The numbers that follow are not calculations or measurements: all are machine-learned estimates of what the specified method would give. Some random noise has been added.

Within estimated r2SCAN+rVV10, the work of separation for NiAl (110)/ζ-Fe2N-type V2C (111) with 9.7 atoms of C per square nanometre between film and substrate (remark: this method has passed no lab check, and failed one on pairs that react) comes to about 2.8 J m-2.
The predicted vacancy-dopant cluster binding energy (amount by which the neutral cluster lies below all its isolated neutral parts) for the Al3NV complex in diamond-cubic Ge (Fd-3m), using estimated HSE06, is 3.0 eV.
For the binding energy (positive if they attract) (between neutral defects) of the complex formed by a substitutional Hf impurity at the B site and a substitutional Ta impurity at the B site (HfB–TaB) in cubic boron monoarsenide, estimated HSE06 yields about 1.80 eV.
What does estimated r²SCAN give for the bulk-to-interface transfer energy (dopant energy at the best interface site minus that in the semiconductor) of an interstitial Pd atom sitting between the Hf5Si3 film and the Si (111) surface (remark: an idealized interface)? -1.8 eV.
Going by estimated HSE06, the binding energy (positive if they attract) (between neutral defects) for Cu_i–W_i in monoclinic ZrO2 (P21/c) should be about -0.16 eV.
The estimated HSE06 E_bind for neutral defects (positive = bound) for Cr on Ge's site next to Cr on Ge's site in diamond-cubic Ge (Fd-3m) is 2.1 eV.
Method: estimated r²SCAN; property: relaxed separation energy per unit area; structure: Ru (0001)/rutile-type SnO2 (110) with 7.8 atoms of H per square nanometre between film and substrate (remark: not checked against measurements); value: 0.99 J m-2.
The estimated r²SCAN data give the relaxed work of adhesion for Au (111) on MnP-type PdSi (111) with 0.94 ML of F where the two meet (remark: not checked against measurements) as 0.1 J m-2.
Estimated HSE06 puts the binding energy of the complex (isolated defects minus complex) for neutral defects for an Au interstitial neighboring a Mn interstitial (Au_i–Mn_i) in c-boron nitride at 3.85 eV.
With the estimated r²SCAN functional, the bulk-to-interface segregation energy for an interstitial Cu atom at an interface site in the TiC/Si (111) stack (remark: an idealized interface) works out to -1.99 eV.
Going by estimated HSE06, the Eb (neutral defects, energy cost of separating the pair) for interstitial Na next to interstitial Zn in 2H-WSe2 (P63/mmc) should be 1.27 eV.
Our estimated HSE06 estimate of the association energy (energy released on pairing) for neutral defects for a Be atom occupying a Ge lattice site complexed with a Sn atom occupying a Ge lattice site (Be_Ge–Sn_Ge) in zinc-blende SiGe (ordered alloy phase) is 0.2 eV.
